Surrogate-model predictions for materials that may not exist (not first-principles results).

[ML-r2SCAN] (10-3)-oriented Tl3YO6 surface (P21/m): surface energy = 0.79 J/m2
[an ML model of a learned potential] a-Ge9Sb18Se73 (at.%): density = 4.65 g/cm³
[ML-r2SCAN] (105)-oriented Ni2As3La5 surface (P4/mmm): work function = 2.91 eV
[ML-r2SCAN] CuAl2 on β-Ga2O3(100): interface energy = -3.12 J/m²
[ML-HSE06 with spin-orbit coupling where it matters, over all directions] ZnAlMoS4 (Imm2), carriers: both: mean electron effective mass = 0.78 m_e
[ML-r2SCAN] La3V7Tl4 (C2/m), (100) surface: work function = 3.09 eV
[ML-HSE06 with spin–orbit coupling] interface of InAlP (In fraction 0.6875) with Al0.25Ga0.75As0.75Sb0.25 grown on GaAs(001) (remark: this method failed a lab check): hole barrier from the first layer into the second = -0.83 eV
[ML-r²SCAN+rVV10] Cu2GaS3 (Cc): estimated band gap = 0.00 eV
[ML-r2SCAN] amorphous Ta45Ni39B16 (remark: a learned potential made the glass; the modulus is about 15% above a fully relaxed glass's): Young's modulus = 173 GPa
[ML-r²SCAN with HSE06 band edges] BiSc2SbO6 (R3), V(O) defect, in the growth that favours it most (remark: further charges may be stable): formation energy with Fermi level in mid gap = 2.24 eV
[ML-r2SCAN] Sm10Ga5Co12Ge15Ir8 (I4/mmm): bulk modulus = 135 GPa
[ML-r²SCAN+rVV10 with HSE06 band edges] PtS2 (R-3m), Br(S) defect (remark: further charges may be stable): transition level above valence band (+1/0) = 1.30 eV